Estimates for ideal, clean interfaces

film of Ag(001) on YB-terminated YB2(11−21) | estimated r²SCAN+rVV10 (remark: this method has passed no lab check, and failed one on pairs that react) | work of separation 1.9 J/m²
Pmmn TaNi3(001) on Pmc21 AlGaN2(010) [wurtzite (10-10)] | estimated r²SCAN+rVV10 (remark: this method failed a lab check: work of separation) | work of separation 2.8 J/m²
NdTe(100)/RbBr(100) | estimated r²SCAN+rVV10 (remark: this method failed a lab check: work of separation) | work of separation 0.2 J/m²
Ti3O(0001)/trigonal GeO2(10-10) | estimated r²SCAN+rVV10 (remark: this method failed a lab check: work of separation) | work of separation 4.6 J/m²